Provenance: each value below was estimated by a machine-learned model emulating the named method, and none was calculated or measured. Some random noise has been added.

Note on a single niobium adatom and the palladium adatom in adjacent positions in the ML MoTe₂ lattice: pair binding energy (energy of the isolated neutral defects minus that of the neutral pair) with ML-predicted HSE06 is 0.0 eV.
In ML-predicted r2SCAN, the film-substrate work of separation (including relaxation, with the impurity remaining on the surface where it is more stable) associated with ZrSiO₄(100) covered first with an amount of carbon equivalent to 0.81 ML and then with Ir(001) (remark: not checked against measurements) is 0.2 J m-2.
The value we adopt for the ML-predicted r²SCAN+rVV10 work of separation (relaxed, with the impurity staying on whichever surface gives the lower energy) of the NiAl(110)/MgF₂(110) boundary decorated with oxygen at an areal density of 5.1 nm^-2 (remark: this method failed a lab check: a work of adhesion's change between two substrates) is about 0.7 J m-2.
For reference, the ML-predicted r2SCAN interfacial dopant segregation energy for the ruthenium interstitial placed at the Nb-on-Ge(111) interface (remark: an idealized interface) is -4.0 eV.
We report the ML-predicted r2SCAN segregation energy (energy change on moving the dopant from inside the semiconductor to its most stable interface site) for tellurium occupying one Si site sitting between the RhSb (relaxed from COD 9009911) film and the Si(100) surface (remark: an idealized interface) as -1.3 eV.
The entry for the Rh(001)/O-terminated PdCoO₂(0001) interface after the addition of a sheet density of 9.7e14 hydrogen atoms per cm² (remark: not checked against measurements) records the ML-predicted r2SCAN film-substrate work of separation (including relaxation, with the impurity remaining on the surface where it is more stable) as about 1.2 J m-2.
For a dopant-vacancy complex of composition BiV in diamond cubic Si (Fd-3m) with interstitial gold attached, the trap binding energy (last interstitial only, all species neutral, positive if trapped) at the ML-predicted HSE06 level of theory is 4.8 eV.
Applied to As on Mg's site next to interstitial F in MgO (Fm-3m), ML-predicted HSE06 gives the E_bind (> 0 is attractive) for neutral pair from neutral constituents as 4.9 eV.
Here the segregation energy (best interface site versus semiconductor bulk, negative values favour pile-up) for one fluorine atom in an interstitial position at the buried interface of Nb-covered Si(110) (remark: an idealized interface) is given by ML-predicted r2SCAN as -1.48 eV.
Our ML-predicted r²SCAN+rVV10 estimate of the relaxed separation work (lower of the values for leaving the impurity on the film or on the substrate) for Fe(110) deposited over 2.1 atoms/nm² of fluorine on BaO-terminated BaTiO₃(001) (remark: this method failed a lab check: a work of adhesion's change between two substrates) is about 0.4 J m-2.
[ML-predicted r2SCAN] The interfacial work of separation for the interface between Pd(001) and SrMoO₃(110) containing 0.92 ML of oxygen (remark: not checked against measurements) is about 1.5 J m-2.
The ML-predicted r2SCAN number for the relaxed separation work (lower of the values for leaving the impurity on the film or on the substrate) of Mo(110) on quartz-structured SiO₂(0001) with chromium impurities at 8.5e14 cm⁻² trapped beneath the film (remark: not checked against measurements) is about 0.4 J m-2.
